amorphous Ti0.9Al0.1O1.95 on InAs by ML-r²SCAN with hybrid band edges (remark: a learned potential made the glass; this method failed a lab check) => E_c(insulator) - E_c(semiconductor) 2.01 eV
a-Al0.7Zn0.3O1.35/4H-SiC heterojunction by ML-r²SCAN with hybrid band edges (remark: a learned potential made the glass; this method failed a lab check) => E_c(insulator) - E_c(semiconductor) 0.07 eV
a-Ho0.8Si0.2O0.97N0.42/4H-SiC heterojunction by ML-r²SCAN with hybrid band edges (remark: a learned potential made the glass; this method failed a lab check; 4f levels left out) => E_c(insulator) - E_c(semiconductor) 0.31 eV
amorphous Ta2Zr2O9 on InGaSb2 by ML-r²SCAN with hybrid band edges (remark: a learned potential made the glass; this method failed a lab check) => E_c(insulator) - E_c(semiconductor) 2.21 eV